Surrogate-model predictions

hexagonal GaN, substitutional K on the Ga site paired with interstitial H at nearest-neighbour distance
functional: ML-HSE06
remark: shallow levels aren't counted
transition level for +1/0 relative to the VBM: 0.67 eV